Machine-learning estimates for known or invented materials:

Q: What does ML-r2SCAN meta-GGA give for a neutral oxygen monovacancy (V_O) in trigonal BaY3BH2O6 (P3_121) (O-rich conditions)?
A: The ΔEf is 6.2 eV.

Q: What does ML-r2SCAN meta-GGA give for a neutral Se vacancy in Al4GeAs2Se (I-4) (Se-rich)?
A: The ΔEf is 4.4 eV.

Task: estimate the ML-r2SCAN meta-GGA result for a neutral oxygen monovacancy (v_O) in cubic LiTiV4O8 (F-43m) (O-rich conditions).
Answer: ΔEf 5.9 eV

Task: estimate the ML-r2SCAN meta-GGA result for a neutral nitrogen monovacancy (V_N) in orthorhombic LiHf2N3 (Immm) (N-rich conditions).
Answer: ΔEf 3.4 eV

Q: What does ML-r2SCAN meta-GGA give for a neutral magnesium monovacancy (V_Mg) in tetragonal Te2Mg (I4/mmm) (Mg-rich conditions)?
A: The ΔEf is 3.0 eV.

Task: estimate the ML-r2SCAN meta-GGA result for a neutral lanthanum monovacancy (V_La) in orthorhombic La2ThSe5 (Pnma) (La-rich conditions).
Answer: ΔEf 7.8 eV

Task: estimate the ML-r2SCAN meta-GGA result for a neutral nitrogen monovacancy (V_N) in trigonal ThHf2N3 (P-3m1) (N-rich conditions).
Answer: ΔEf 3.8 eV

Task: estimate the ML-r2SCAN meta-GGA result for a neutral P vacancy in Pt3P4 (P1) (P-rich).
Answer: ΔEf 3.1 eV